Estimates for ideal, clean interfaces

TbZn(110) [Pm-3m] on Ge2ON2(110) [Cmc2_1] / ML-predicted r2SCAN+rVV10 (remark: this method failed a lab check: work of separation) / ideal work of separation 2.97 J m⁻²
AuSn4(010) [Ccce] on LaOCl(001) [P4/nmm] / ML-predicted r2SCAN+rVV10 (remark: this method failed a lab check: work of separation) / ideal work of separation 0.25 J m⁻²
Ta2Si(101) [I4/mcm] on NiFe2O4(100) [Imma] [spinel (110)] / ML-predicted r2SCAN+rVV10 (remark: this method failed a lab check: work of separation) / ideal work of separation 2.9 J m⁻²
Ir3Si(101) [I4/mcm] on ZnSiN2(100) [Pna2_1] / ML-predicted r2SCAN+rVV10 (remark: this method failed a lab check: work of separation) / ideal work of separation 2.7 J m⁻²
MnGa(001) [P4/mmm] on TiO2(101) [I4_1/amd] / ML-predicted r2SCAN+rVV10 (remark: this method failed a lab check: work of separation) / ideal work of separation 1.87 J m⁻²
Bi2Ir2O7(111) [Fd-3m] on TiSe2(0001) [P-3m1] / ML-predicted r2SCAN+rVV10 / ideal work of separation 1.03 J m⁻²
Fm-3m Ag(111) on I-4 Zr3Te(101) / ML-predicted r2SCAN+rVV10 / ideal work of separation 1.91 J m⁻²
Na(110)/WC-ended W2C(110) interface / ML-predicted r2SCAN+rVV10 (remark: this method has passed no lab check, and failed one on pairs that react) / ideal work of separation 1.52 J m⁻²
Pm-3n Mo3Ge(110) on Pnnm CaCl2(010) / ML-predicted r2SCAN+rVV10 (remark: this method failed a lab check: work of separation) / ideal work of separation 0.94 J m⁻²
AlNbO4(110) [C2/m] on SrSe(100) [Fm-3m] / ML-predicted r2SCAN+rVV10 / ideal work of separation 0.66 J m⁻²
Zn(10-10) [P6_3/mmc] on Nb2O5(001) [C2/c] / ML-predicted r2SCAN+rVV10 (remark: this method failed a lab check: work of separation) / ideal work of separation 0.49 J m⁻²
Ti3AlN(110) [Pm-3m] on Li3TaO4(001) [C2/c] / ML-predicted r2SCAN+rVV10 (remark: this method failed a lab check: work of separation) / ideal work of separation 2.78 J m⁻²
Pnma Co2Si(100) on P63/mmc AlTi4N3(0001) / ML-predicted r2SCAN+rVV10 / ideal work of separation 5.39 J m⁻²
Ge3N4(10-10) [P31c] on AlInP2(100) [P-4m2] [zincblende (110)] / ML-predicted r2SCAN+rVV10 / ideal work of separation 2.33 J m⁻²
ZnRh2O4(110) [Fd-3m] on MgO(100) [Fm-3m] / ML-predicted r2SCAN+rVV10 / ideal work of separation 1.33 J m⁻²
YZn(110) [Pm-3m] on BaNb2O6(010) [C222_1] / ML-predicted r2SCAN+rVV10 (remark: this method failed a lab check: work of separation) / ideal work of separation 1.55 J m⁻²
Sn(100)/PdSi(011) interface / ML-predicted r2SCAN+rVV10 (remark: this method has passed no lab check, and failed one on pairs that react) / ideal work of separation 1.55 J m⁻²
CuAu(110) [P4/mmm] on Pt2Ge3(201) [Pnma] / ML-predicted r2SCAN+rVV10 / ideal work of separation 2.37 J m⁻²
TiGa3(101) [I4/mmm] on Ir2P(100) [Fm-3m] / ML-predicted r2SCAN+rVV10 / ideal work of separation 4.77 J m⁻²
Gd2BiO2(101) [I4/mmm] on Nb3B2(110) [P4/mbm] / ML-predicted r2SCAN+rVV10 / ideal work of separation 2.65 J m⁻²
Ti3AlC2(0001) [P6_3/mmc] on PdCu3(111) [Pm-3m] / ML-predicted r2SCAN+rVV10 / ideal work of separation 4.38 J m⁻²
CoSi2(111) [Fm-3m] on TaC(100) [Fm-3m] / ML-predicted r2SCAN+rVV10 / ideal work of separation 2.31 J m⁻²
Bi(0001) on NbC(110) (rock salt structure) / ML-predicted r2SCAN+rVV10 (remark: this method has passed no lab check, and failed one on pairs that react) / ideal work of separation 1.24 J m⁻²
TlSbTe2(10-14) [R-3m] on MgSe2(100) [Pa-3] / ML-predicted r2SCAN+rVV10 / ideal work of separation 0.65 J m⁻²
CuCl(100) [F-43m] on MgSe(100) [Fm-3m] / ML-predicted r2SCAN+rVV10 / ideal work of separation 0.71 J m⁻²
Sb(0001) [R-3m] on GaSb(110) [F-43m] / ML-predicted r2SCAN+rVV10 (remark: this method failed a lab check: work of separation) / ideal work of separation 0.23 J m⁻²
Cd(0001)/BeO(10−10) interface / ML-predicted r2SCAN+rVV10 (remark: this method failed a lab check: a work of adhesion's change between two substrates) / ideal work of separation 0.39 J m⁻²
I4/mcm Ba3TiS5(001) on Fm-3m Ar(100) / ML-predicted r2SCAN+rVV10 / ideal work of separation 0.11 J m⁻²
Pnma YAlO3(100) on Pnma ScAlO3(001) / ML-predicted r2SCAN+rVV10 / ideal work of separation 3.49 J m⁻²
Os(0001)/SrVO3(110) interface / ML-predicted r2SCAN+rVV10 (remark: this method has passed no lab check, and failed one on pairs that react) / ideal work of separation 1.42 J m⁻²
Ni2In3(10-10) [P-3m1] on Hf3AlN(021) [Cmcm] / ML-predicted r2SCAN+rVV10 / ideal work of separation 3.35 J m⁻²
Fm-3m ZrC(100) on Fm-3m Na2S(110) / ML-predicted r2SCAN+rVV10 (remark: this method failed a lab check: work of separation) / ideal work of separation 0.68 J m⁻²